Values estimated by a neural network (not simulated directly).

CaLu₂O₄ (space group P6₃) was studied in ML-r²SCAN, where its valence-band hole effective mass equals 3.0 mₑ.